Estimates for ideal, clean interfaces

According to ML-r2SCAN+rVV10, I4/mmm K2HgO2(001) on Pca21 CoAsS(010) has an interface separation energy of 0.4 J/m2.

At the ML-r2SCAN+rVV10 level, orthorhombic IrGe(011) deposited on hexagonal ZrTe(10-10) shows an interface separation energy of 0.8 J/m2.

According to ML-r2SCAN+rVV10, cubic VIr3(100) deposited on cubic CoSi2(110) has an interface separation energy of 5.2 J/m2.

At the ML-r2SCAN+rVV10 level, tetragonal NbPd3(001) deposited on cubic KH(110) (remark: this method failed a lab check: work of separation) shows an interface separation energy of 1.4 J/m2.

At the ML-r2SCAN+rVV10 level, cubic SrPd2(110) deposited on hexagonal Nb2GaC(10-10) shows an interface separation energy of 2.3 J/m2.

According to ML-r2SCAN+rVV10, rhombohedral Pt2Te3(0001) deposited on cubic Nb3Ge(110) has an interface separation energy of 2.3 J/m2.

According to ML-r2SCAN+rVV10, tetragonal Nb3B2(100) deposited on monoclinic Gd3BiO3(001) (remark: this method failed a lab check: work of separation) has an interface separation energy of 2.2 J/m2.

According to ML-r2SCAN+rVV10, P63/mmc TaS2(0001) on R-3m RbTmO2(0001) (remark: this method failed a lab check: work of separation) has an interface separation energy of 0.6 J/m2.

According to ML-r2SCAN+rVV10, P-4m2 Ga2AsP(100) [zincblende (110)] on R-3 CaPtF6(01-12) has an interface separation energy of 0.7 J/m2.

At the ML-r2SCAN+rVV10 level, orthorhombic Cu2HgSiS4(010) deposited on monoclinic BiVO4(110) shows an interface separation energy of 0.4 J/m2.

At the ML-r2SCAN+rVV10 level, tetragonal SrS2(112) deposited on tetragonal ThCl4(101) shows an interface separation energy of 0.7 J/m2.

At the ML-r2SCAN+rVV10 level, orthorhombic TiB(001) deposited on cubic Li2Se(110) (remark: this method failed a lab check: work of separation) shows an interface separation energy of 1.3 J/m2.

According to ML-r2SCAN+rVV10, orthorhombic LaBO3(101) deposited on tetragonal RbAlF4(001) has an interface separation energy of 0.4 J/m2.

At the ML-r2SCAN+rVV10 level, tetragonal RuO2(100) deposited on cubic HoHg(110) shows an interface separation energy of 4 J/m2.

At the ML-r2SCAN+rVV10 level, cubic LaPb3(111) deposited on rhombohedral Ti5Al2C3(0001) shows an interface separation energy of 2.7 J/m2.

At the ML-r2SCAN+rVV10 level, the Mo2C(111) (ζ-Fe2N type)/Ni(001) interface (remark: this method has passed no lab check, and failed one on pairs that react) shows a work of interfacial separation per unit area of 3.9 J/m2.